At the ML-r²SCAN+rVV10 level, Ba2SrCa2HgTe6 (C2/m) (remark: without LO-TO splitting) shows a highest-frequency Γ mode without LO–TO splitting of 180 1/cm.

At the ML-DFT-r2SCAN level, CuMn2PbS4 (I-42m) (remark: without LO-TO splitting) shows a highest-frequency Γ mode without LO–TO splitting of 303 1/cm.